Zn2SiB2O7 (P-421m)
functional: ML-r2SCAN
square of the largest thickness-shear coupling factor k: 0.3 %

monoclinic ordered Sr$_{0.25}$Ba$_{0.75}$S (No. 6)
functional: ML-r2SCAN+rVV10 and r2SCAN
square of the largest thickness-shear coupling factor k: 0.2 %

Ti2Ni2InP (I-42d)
functional: ML-r2SCAN
square of the largest thickness-shear coupling factor k: 0.7 %

tetragonal InMg$_2$LiSe$_4$ (No. 121)
functional: ML-r2SCAN+rVV10 and r2SCAN
square of the largest thickness-shear coupling factor k: 2.7 %

WPt3(PO4)6 (R3)
functional: ML-r2SCAN
square of the largest thickness-shear coupling factor k: 0.7 %

GdFeIn12Se21 (P1)
functional: ML-r2SCAN
square of the largest thickness-shear coupling factor k: 1.4 %

Sr3Al3SnGe2H3 (P3m1)
functional: ML-r2SCAN
square of the largest thickness-shear coupling factor k: 1.1 %

orthorhombic BaP$_2$ (No. 33)
functional: ML-r2SCAN
square of the largest thickness-shear coupling factor k: 0.8 %

MnSi(SO4)3 (R3c)
functional: ML-r2SCAN+U and HSE06
square of the largest thickness-shear coupling factor k: 1.1 %

trigonal NbPtYO$_6$ (No. 149)
functional: ML-r2SCAN
square of the largest thickness-shear coupling factor k: 1.0 %

triclinic TiSn$_3$Pb$_4$O$_{12}$ (No. 1)
functional: ML-r2SCAN
square of the largest thickness-shear coupling factor k: 33.8 %

monoclinic Ga$_2$Sr$_2$GeO$_7$ (No. 4)
functional: ML-r2SCAN
square of the largest thickness-shear coupling factor k: 1.0 %